Surrogate-model predictions

Pu2C3-type Y2C3 (100) covered by hexagonal MoN (10-10) | ML-estimated r2SCAN+rVV10 | interfacial work of separation 2.4 J/m2
tetragonal InGaP2 (001) [zincblende (100)] covered by trigonal CaMg2Sb2 (0001) | ML-estimated r2SCAN+rVV10 | interfacial work of separation 1.1 J/m2
body-centered cubic W (110) covered by β-Co (110) | ML-estimated r2SCAN+rVV10 | interfacial work of separation 5.2 J/m2
cubic ZnAl2O4 (111) covered by tetragonal Pd4S (100) | ML-estimated r2SCAN+rVV10 (remark: this method failed a lab check: work of separation) | interfacial work of separation 2.6 J/m2
hexagonal WS2 (0001) covered by orthorhombic perovskite NdScO3 (100) | ML-estimated r2SCAN+rVV10 | interfacial work of separation 0.5 J/m2
cubic Nb3Pt (111) covered by orthorhombic Pt3Ge2 (001) | ML-estimated r2SCAN+rVV10 | interfacial work of separation 3.9 J/m2
hexagonal Ru (0001) covered by tetragonal TiAl3 (001) | ML-estimated r2SCAN+rVV10 | interfacial work of separation 4.8 J/m2
Tl(0001) on HfO2(101) (tetragonal zirconia structure) | ML-estimated r2SCAN+rVV10 (remark: this method failed a lab check: a work of adhesion's change between two substrates) | interfacial work of separation 0.5 J/m2
tetragonal Sr4As2O (001) covered by hexagonal Co (0001) | ML-estimated r2SCAN+rVV10 (remark: this method failed a lab check: work of separation) | interfacial work of separation 1.2 J/m2
orthorhombic V6Si5 (010) covered by orthorhombic Ni2Si (001) | ML-estimated r2SCAN+rVV10 | interfacial work of separation 4.5 J/m2
rhombohedral B13C2 (01-15) covered by hexagonal Cd (10-10) | ML-estimated r2SCAN+rVV10 | interfacial work of separation 1.9 J/m2
tetragonal Mo3B2 (201) covered by inverse perovskite Ti3InN (110) | ML-estimated r2SCAN+rVV10 | interfacial work of separation 4.6 J/m2
cubic CuI (110) covered by monoclinic TiO (20-1) | ML-estimated r2SCAN+rVV10 (remark: this method failed a lab check: work of separation) | interfacial work of separation 1.3 J/m2
cubic BaTe (100) covered by β-TeO3 (01-12) | ML-estimated r2SCAN+rVV10 | interfacial work of separation 2 J/m2
cubic C (111) covered by cubic AuZn (111) | ML-estimated r2SCAN+rVV10 (remark: this method failed a lab check: work of separation) | interfacial work of separation 2.5 J/m2
hexagonal MoP (0001) covered by tetragonal MoB (001) | ML-estimated r2SCAN+rVV10 | interfacial work of separation 5.7 J/m2